Machine-learning estimates, not calculations

We ran estimated r²SCAN+rVV10 on P4/nmm InBi(001) with a R32 Ni3Se2(10-11) overlayer and found that its work of separation is 0.6 J/m2.
When Pm-3m HfRu(110) on P-4m2 Ga2AsP(100) [zincblende (110)] is calculated with estimated r²SCAN+rVV10 (remark: this method failed a lab check: work of separation), the work of separation is 2.8 J/m2.